# Surrogate-model predictions for real and hypothetical materials

Within ML-r²SCAN, quasi-harmonic to first order, monoclinic Hf2Fe5CuO [Cm, monoclinic] is found to have a mean linear thermal expansion coefficient at 300 K from r2SCAN of 9.2 ×10⁻⁶ K⁻¹.

orthorhombic Gd3Co11Si3B6 [Pnma, orthorhombic] was studied in ML-r²SCAN, quasi-harmonic to first order, where its mean linear thermal expansion coefficient at 300 K from r2SCAN equals 8.4 ×10⁻⁶ K⁻¹.

Within ML-r2SCAN, cubic Y3HfP4 [Pm-3m, cubic] is found to have an average linear thermal expansion coefficient at 300 K of 8.9 ×10⁻⁶ K⁻¹.

KScTe2 [I4/mcm] was studied in ML-r²SCAN, quasi-harmonic to first order, where its mean linear thermal expansion coefficient at 300 K from r2SCAN equals 23.6 ×10⁻⁶ K⁻¹.

Within ML-r2SCAN, RaPd2Si2 [I4/mmm] is found to have an average linear thermal expansion coefficient at 300 K of 15.6 ×10⁻⁶ K⁻¹.

Within ML-r2SCAN, trigonal VCo4Sn3As4 [P3, trigonal] is found to have an average linear thermal expansion coefficient at 300 K of 11.1 ×10⁻⁶ K⁻¹.

Within ML-r²SCAN+rVV10, quasi-harmonic to first order, tetragonal Mg2MnSrS4 [I-42m, tetragonal] is found to have a mean linear thermal expansion coefficient at 300 K from r2SCAN of 8.7 ×10⁻⁶ K⁻¹.

orthorhombic CaDyScSe4 [Pnma, orthorhombic] was studied in ML-r²SCAN, quasi-harmonic to first order, where its mean linear thermal expansion coefficient at 300 K from r2SCAN equals 12.1 ×10⁻⁶ K⁻¹.

tetragonal ScB4 [P4/mbm, tetragonal] was studied in ML-r2SCAN, where its average linear thermal expansion coefficient at 300 K equals 6.3 ×10⁻⁶ K⁻¹.

Within ML-r2SCAN, monoclinic Al3Ga9Se12S4 [C2/m, monoclinic] is found to have an average linear thermal expansion coefficient at 300 K of 10.3 ×10⁻⁶ K⁻¹.

rhombohedral Lu6AmZr2AtO3 [R32, rhombohedral] was studied in ML-r²SCAN, quasi-harmonic to first order, where its mean linear thermal expansion coefficient at 300 K from r2SCAN equals 9.9 ×10⁻⁶ K⁻¹.

Within ML-r²SCAN, quasi-harmonic to first order, Mo4P3 [Pnma] is found to have a mean linear thermal expansion coefficient at 300 K from r2SCAN of 6.9 ×10⁻⁶ K⁻¹.

orthorhombic UCoPt3C3 [Fmm2, orthorhombic] was studied in ML-r²SCAN, quasi-harmonic to first order, where its mean linear thermal expansion coefficient at 300 K from r2SCAN equals 7.1 ×10⁻⁶ K⁻¹.

tetragonal La2NClO8 [I4/mcm, tetragonal] was studied in ML-r²SCAN, quasi-harmonic to first order, where its mean linear thermal expansion coefficient at 300 K from r2SCAN equals 14.5 ×10⁻⁶ K⁻¹.

Within ML-r²SCAN, quasi-harmonic to first order, EuSi2 [I41/amd] is found to have a mean linear thermal expansion coefficient at 300 K from r2SCAN of 13.9 ×10⁻⁶ K⁻¹.

Within ML-r²SCAN, quasi-harmonic to first order, VCr3ReMo3O12 [R3c] is found to have a mean linear thermal expansion coefficient at 300 K from r2SCAN of 4.7 ×10⁻⁶ K⁻¹.

orthorhombic Sr3Pt3Se4S2 [Cmcm, orthorhombic] was studied in ML-r²SCAN+rVV10, quasi-harmonic to first order, where its mean linear thermal expansion coefficient at 300 K from r2SCAN equals 10.8 ×10⁻⁶ K⁻¹.

orthorhombic CrSO4 [Cmmm, orthorhombic] was studied in ML-r²SCAN+U, where its average linear thermal expansion coefficient at 300 K equals 6.6 ×10⁻⁶ K⁻¹.

Within ML-r²SCAN, quasi-harmonic to first order, trigonal Na2La7 [P-3m1, trigonal] is found to have a mean linear thermal expansion coefficient at 300 K from r2SCAN of 17.1 ×10⁻⁶ K⁻¹.

Within ML-r²SCAN, quasi-harmonic to first order, tetragonal Cu4Rh [I4/m, tetragonal] is found to have a mean linear thermal expansion coefficient at 300 K from r2SCAN of 13.2 ×10⁻⁶ K⁻¹.

Within ML-r2SCAN, cubic Rh12TiO20 [I23, cubic] is found to have an average linear thermal expansion coefficient at 300 K of 5.8 ×10⁻⁶ K⁻¹.

Within ML-r²SCAN, quasi-harmonic to first order, L21 Pd2MnIn is found to have a mean linear thermal expansion coefficient at 300 K from r2SCAN of 15.0 ×10⁻⁶ K⁻¹.

Within ML-r²SCAN+rVV10, rhombohedral GeSe (germanium selenide) [R3m, rhombohedral] is found to have an average linear thermal expansion coefficient at 300 K of 12.3 ×10⁻⁶ K⁻¹.

Ni5Cu7 [Cmmm] was studied in ML-r²SCAN, quasi-harmonic to first order, where its mean linear thermal expansion coefficient at 300 K from r2SCAN equals 13.0 ×10⁻⁶ K⁻¹.